Properties predicted by machine learning for real and hypothetical materials (not first-principles results).

* monoclinic Sc5TiN6(010) (space group C2/m): ML-r2SCAN meta-GGA surface energy γ 2.49 J m-2
* trigonal Ti2Co3Zn(01-14) (space group P-3m1): ML-r2SCAN meta-GGA surface energy γ 2.38 J m-2
* orthorhombic EuAgGa(011) (space group Imm2): ML-r2SCAN+rVV10 surface energy γ 0.97 J m-2
* monoclinic RaSrN4(11-1) (space group C2): ML-r2SCAN meta-GGA surface energy γ 0.55 J m-2